At the ML-HSE level, an yttrium dopant on a calcium site in Bi₂Ca₆AsP (space group P2₁/c, No. 14) (remark: further charges may be stable) shows an E(0/-) - E_VBM of 1.6 eV.
At the ML-HSE level, a nitrogen dopant on a selenium site in SrSe (space group Fm-3m, No. 225) (remark: further charges may be stable) shows an E(0/-) - E_VBM of 1.5 eV.
At the ML-DD-RSH-CAM level, K on Ca's site in Ca3BN3 (space group P4/mmm) (remark: further charges may be stable) shows an E(0/-) - E_VBM of 0.4 eV.
According to ML-HSE, Sb on O's site in RbH2PO3 (space group P21/c) (remark: further charges may be stable) has an E(0/-) - E_VBM of 4.1 eV.
At the ML-r2SCAN+rVV10 with HSE06 band edges level, a vacancy on the gallium sublattice in GaCuP₂Se₆ (space group P-31c, No. 163) (remark: further charges may be stable) shows an E(0/-) - E_VBM of 0.2 eV.
According to ML-HSE, an arsenic dopant on a tellurium site in GaZnAgTe₃ (space group C222₁, No. 20) (remark: further charges may be stable) has an E(0/-) - E_VBM of 0.1 eV.
At the ML-r2SCAN with HSE06 band edges level, a sulfur dopant on a fluorine site in GaBaF₅ (space group P2₁2₁2₁, No. 19) (remark: further charges may be stable) shows an E(0/-) - E_VBM of 4.2 eV.
At the ML-HSE level, a vacancy on the tellurium sublattice in Al₂HgTe₄ (space group I-42m, No. 121) (remark: further charges may be stable) shows an E(0/-) - E_VBM of 1.2 eV.
According to ML-r2SCAN with HSE06 band edges, a magnesium dopant on a lanthanum site in CuLaOS (space group P4/nmm, No. 129) (remark: further charges may be stable) has an E(0/-) - E_VBM of 0.0 eV.
At the ML-HSE level, interstitial scandium in ScNaSe₂ (space group R-3m, No. 166) (remark: further charges may be stable) shows an E(0/-) - E_VBM of 2.4 eV.
At the ML-HSE level, a vacancy on the hydrogen sublattice in LiMnO₄·3H₂O (space group P6₃mc, No. 186) (remark: further charges may be stable) shows an E(0/-) - E_VBM of 2.5 eV.
According to ML-HSE, Ho on Mg's site in MgBe2S3 (space group Cc) (remark: further charges may be stable; 4f levels left out) has an E(0/-) - E_VBM of 3.9 eV.
At the ML-DD-RSH-CAM level, interstitial oxygen in Al₅Sc₂Mg₂Tm₃O₁₇ (space group R3m, No. 160) (remark: further charges may be stable; 4f levels left out) shows an E(0/-) - E_VBM of 4.0 eV.
At the ML-HSE level, P on S's site in ZrS3 (space group P21/m) (remark: further charges may be stable) shows an E(0/-) - E_VBM of 1.3 eV.
According to ML-r2SCAN with HSE06 band edges, a chromium dopant on a magnesium site in MgCu₂SiSeS₃ (space group Cm, No. 8) (remark: further charges may be stable) has an E(0/-) - E_VBM of 2.0 eV.
According to ML-r2SCAN with HSE06 band edges, a tin dopant on an arsenic site in RuVAs (space group F-43m, No. 216) (remark: further charges may be stable) has an E(0/-) - E_VBM of 0.0 eV.